trigonal La2O3 (0001)/rhombohedral KTbS2 (0001), fit 2 by ML-r2SCAN+rVV10 with HSE06 band edges (remark: 4f levels left out) → valence band offset Ev(La2O3) − Ev(KTbS2) -3.31 eV
tetragonal AgAlS2 (101)/cubic KCl (100) by ML-r2SCAN+rVV10 with HSE06 band edges → valence band offset Ev(AgAlS2) − Ev(KCl) 1.96 eV
orthorhombic GeSe (100)/rhombohedral SbI3 (0001) by ML-r2SCAN+rVV10 with HSE06 band edges → valence band offset Ev(GeSe) − Ev(SbI3) 1.35 eV
F-43m InSb(110) on P-3m1 La2O3(0001) by ML-r2SCAN+rVV10 with HSE06 band edges → valence band offset Ev(InSb) − Ev(La2O3) 2.57 eV
Fm-3m GeTe(110) on I41/a BaWO4(101) by ML-r2SCAN+rVV10 with HSE06 band edges → valence band offset Ev(GeTe) − Ev(BaWO4) 3.29 eV
SiC (110) (F-43m)/cubic GaAs (111)B by ML-r2SCAN+rVV10 with HSE06 band edges → valence band offset Ev(SiC) − Ev(GaAs) -1.03 eV
P21/c Ca3WO6(001) on C2/c BiVO4(010) by ML-r2SCAN+rVV10 with HSE06 band edges → valence band offset Ev(Ca3WO6) − Ev(BiVO4) -0.61 eV
hexagonal GaN (11-20)/hexagonal CdSe (10-10), fit 2 by ML-r2SCAN+rVV10 with HSE06 band edges → valence band offset Ev(GaN) − Ev(CdSe) -0.68 eV
cubic C (111)/rhombohedral B (10-11) by ML-r2SCAN+rVV10 with HSE06 band edges → valence band offset Ev(C) − Ev(B) -0.82 eV
orthorhombic Ag2SO4 (111)/monoclinic YNbO4 (010) by ML-r2SCAN+rVV10 with HSE06 band edges → valence band offset Ev(Ag2SO4) − Ev(YNbO4) 1.60 eV
cubic SrS (100)/cubic CuI (100), fit 2 by ML-r2SCAN+rVV10 with HSE06 band edges → valence band offset Ev(SrS) − Ev(CuI) -1.24 eV
tetragonal GeO2 (110)/PbFCl-type BaHCl (001) by ML-r2SCAN+rVV10 with HSE06 band edges → valence band offset Ev(GeO2) − Ev(BaHCl) -2.30 eV
monoclinic MgWO4 (010)/cubic KHgF3 (100), fit 2 by ML-r2SCAN+rVV10 with HSE06 band edges → valence band offset Ev(MgWO4) − Ev(KHgF3) -0.61 eV
orthorhombic MgB4 (001)/orthorhombic BaTiO3 (100) by ML-r2SCAN+rVV10 with HSE06 band edges → valence band offset Ev(MgB4) − Ev(BaTiO3) 3.48 eV
cubic SrO (100)/cubic GaAs (100), fit 2 by ML-r2SCAN+rVV10 with HSE06 band edges → valence band offset Ev(SrO) − Ev(GaAs) -2.76 eV
tetragonal CuGaSe2 (110)/cubic RbI (100) by ML-r2SCAN+rVV10 with HSE06 band edges → valence band offset Ev(CuGaSe2) − Ev(RbI) 1.28 eV